| Crystal | Symmetry | Functional | Energy separation to the next conduction band [eV] |
|---|---|---|---|
| rhombohedral Cs1 O3 Rb1 Sn2 | R-3m, #166 | ML-r2SCAN+rVV10 | 0.1 |